A fitted model's guesses:

According to ML-r²SCAN+rVV10, C3H11RhOSi (C2/c) has a highest phonon frequency of 3326 cm-1.

At the ML-DFT (r2SCAN) level, H3P5O9 (P-1) shows a mean sound speed of 2.18 km/s.

At the ML-r²SCAN + spin-orbit coupling level, Ba4Mn3CdAg8F24 (P-1) shows a r2SCAN gap with the coupling of 1.32 eV.

At the ML-r²SCAN+rVV10 with HSE06 band edges level, P63cm YInO3(10-10) on Ia-3 Mg3P2(100) shows a conduction offset (film less substrate) of -0.92 eV.